Approximate values from a learned model for materials that may not exist (not calculations)

Substitutional As on the S site in Cu2ZnTiS4 (space group I-42m, tetragonal) was studied in ML-DD-RSH-CAM (remark: further charges may be stable), where its (0/1-) acceptor level above the valence band equals 1.11 eV.
Within ML-r2SCAN+rVV10 with HSE06 band edges, the Si2N2O(010)–Bi(0001) interface is found to have a Schottky barrier to the conduction band of 4.05 eV.
Zr2In (space group P63/mmc, hexagonal) was studied in ML-DFT (r2SCAN), where its formation energy per atom equals -0.33 eV atom⁻¹.
Within ML-DFT (r2SCAN), S in Ta at 550 K is found to have a GB segregation free energy of -2.33 eV.
Within ML-DFT (r2SCAN), CoSi2 on ZnO(10-10) is found to have a γ_int of 0.44 J m⁻².
Within ML-DFT (r2SCAN), amorphous Mo55B32Zn8Al5 (remark: a learned potential made the glass; the modulus is about 15% above a fully relaxed glass's) is found to have a Young's modulus of 228 GPa.
the (20-1) PdTe2O5 surface (space group C2/c, monoclinic) was studied in ML-r2SCAN+rVV10, where its valence band maximum below the vacuum level equals 4.88 eV.
Within ML-DFT (r2SCAN), the (110) surface of Zr5Ge2Bi3N3 (space group P-421c) is found to have a workfunction of 3.86 eV.
Within ML-r2SCAN+rVV10, a neutral Cd vacancy defect in cadmium bromide (space group I41/acd, tetragonal) (cadmium-rich environment) is found to have an E_f of 4.60 eV.
the (001) Y6Cu2Ge8PdPb4 surface (space group P-1, triclinic) was studied in ML-DFT (r2SCAN), where its H adsorption energy (r2SCAN) equals 0.11 eV.
Within ML-r2SCAN with HSE06 band edges, interstitial Sr in Mg5SrO6 (space group C2/m, monoclinic) (remark: further charges may be stable) is found to have a (1+/0) donor level above the valence band of 5.20 eV.
the (010) Sn2OIF surface (space group Cccm, orthorhombic) (from the bulk band edges) was studied in ML-DFT (r2SCAN), where its valence band maximum below the vacuum level equals 5.54 eV.
the (210) VMoZn4 surface (space group F-43m, cubic) was studied in ML-DFT (r2SCAN), where its surface energy γ equals 2.04 J m⁻².
An O vacancy defect in MoSb2O6 (space group Pnma, orthorhombic) was studied in ML-DD-RSH-CAM (remark: further charges may be stable), where its (1+/0) donor level above the valence band equals 2.93 eV.
Within ML-DFT (r2SCAN), ZnTiNi2Sb2 (space group I-42d, tetragonal) (remark: without LO-TO splitting) is found to have a highest phonon wavenumber at q = 0 (without LO–TO splitting) of 260 1/cm.
the (112) SrAuGa6 surface (space group P4/mmm, tetragonal) was studied in an ML model of the study of adsorption in HSE06 (starting from r2SCAN's structures), where its HSE06 adsorption energy of S equals -1.11 eV.
Within ML-DFT (r2SCAN), Al2SnO4F2 (space group Pnma, orthorhombic) is found to have a directionally averaged lattice thermal conductivity κ_l at 300 K for a monoisotopic composition (Peierls–Boltzmann equation, r2SCAN) of 9.1 W/(m K).
NiSb deposited on H-terminated diamond(110) was studied in ML-r2SCAN with HSE06 band edges (remark: this method failed a lab check), where its Schottky barrier to the conduction band equals 4.91 eV.
Within ML-hybrid DFT (HSE06), Dy4Te3S4 (space group C2/m, monoclinic) is found to have an optical permittivity ε_opt of 7.37.
Within ML-hybrid DFT (HSE06), the (100) Mg2SiS4 surface (space group Pnma, orthorhombic) (from the bulk band edges) is found to have a valence band maximum below the vacuum level of 7.63 eV.
Within ML-r2SCAN+rVV10, amorphous Sc62Hf38 oxide (remark: a learned potential made the glass) is found to have a Young's modulus of 143 GPa.
Within an ML model of the study of a defect (r2SCAN, against HSE06's band edges), Sb on Si's site in KSi2P3 (space group C2/c) (remark: further charges may be stable) is found to have a defect formation energy (DFE) with E_F at the center of the band gap, under defect-favoring growth conditions of 1.23 eV.
Within ML-r2SCAN+rVV10, amorphous C85La15 oxynitride with 38% N (remark: a learned potential made the glass) is found to have a ΔE_f of -1.68 eV atom⁻¹.
The (11-20) surface of EuHoP2Pd2Pt (space group P-6m2) was studied in ML-DFT (r2SCAN), where its workfunction equals 3.94 eV.